Machine-learning estimates, not calculations

According to ML-estimated HSE06, the (P_Hf + Nb_Hf) complex in monoclinic HfO2 (remark: shallow levels aren't counted) has an acceptor ionization energy (−/0) of 4.06 eV.